These calculated values have been blurred a little, so none is exact.

For the free energy of segregation to grain boundaries for Cd-doped Ta at 550 K, the approximate r2SCAN value is about -0.45 eV.
Next is an Y–C defect pair (YZr–CO) in monoclinic ZrO₂ (P2₁/c), where approximate r2SCAN puts the binding energy (positive if they attract) (C_O(-2) + Y_Zr(-1) → C_O–Y_Zr(-3)) at -0.89 eV.
For a PtSSe/PtTeSe van der Waals heterostructure, the electron barrier from the lower sheet into the upper expected from approximate r2SCAN+rVV10 with HSE06 band edges is about 0.81 eV.
Q: What is the approximate HSE06 migration barrier (in all three dimensions) for Na migration by the interstitial mechanism in ZnTe (F-43m, zinc-blende, charge +1)? A: 1.05 eV.
Next is Cl migration by the vacancy mechanism in HfSiO4 (I41/amd, zircon-type, on O's site, paired with a vacancy of O, charge +1) (remark: At the highest saddle the closed shell isn't the lowest electronic state), where approximate r2SCAN puts the migration barrier (in all three dimensions) at about 4.3 eV.
In this work, the binding energy (positive if they attract) (between neutral defects) for Nb on Zr's site next to Sc on Zr's site in monoclinic ZrO2 (P21/c) at the approximate HSE06 level is about 3.48 eV.
Note on diffusion of O-site F via O vacancies in rhombohedral LiTaO₃ (R3c, charge state +1): upper bound on the migration barrier (in all three dimensions) with approximate r2SCAN is 2.2 eV.
For a MoTeSe/WSe₂ van der Waals heterostructure (remark: this method failed a lab check: barrier for holes), we find the approximate r2SCAN+rVV10 with HSE06 band edges hole barrier from the lower sheet into the upper to be about 0.51 eV.
Using approximate HSE06, we find that the binding energy (positive if they attract) (Fermi level at mid-gap) for a H–F defect pair (Hᵢ–Fᵢ) in Ga1 N1 (remark: F_i–H_i can rearrange into a lower defect; F_i can rearrange into a lower defect) is about 1.7 eV.
Here the transition level above valence band (0/-1) for a Zr–F defect pair (ZrAl–FO) in alpha-Al₂O₃ is given by approximate PBE0 as 7.1 eV.
For the segregation energy at the deepest site for the Ge impurity in HCP Co at T = 550 K, the approximate r2SCAN value is about -0.1 eV.
For a system consisting of a La₅Si₃/Ge(100) Schottky junction, the approximate r2SCAN with HSE06 band edges electron barrier is 0.48 eV.
Approximate HSE06 + SOC predicts the hole barrier from the first layer into the second for In₀.₃₇₅Al₀.₅Ga₀.₁₂₅Sb/InAs₀.₃₇₅Sb₀.₆₂₅, strained to InP₀.₃₇₅Sb₀.₆₂₅ (001) (remark: a layer has next to no gap) to be -0.1 eV.
For reference, the approximate r2SCAN metastable transition level above valence band (+6/+5) for As on Ge's site next to N on O's site in rutile GeO2 (P42/mnm) (remark: As_Ge–N_O(+6) may not be converged; the host may rearrange around As_Ge–N_O(+6)) is -0.42 eV.
Note that the approximate r2SCAN (Ansatz, on a learned potential's structure, grain ang: 16, mesh ang: 32, relaxed ang: 10) segregation energy per defect for a Σ5(100) twist grain boundary in W with N at interstitial site 2 is about -3.50 eV.
Turning to diffusion of C-site B via C vacancies in diamond-cubic C (Fd-3m, charge state -1, unpaired electrons: 2), the approximate HSE06 migration barrier (in all three dimensions) amounts to 4.8 eV.
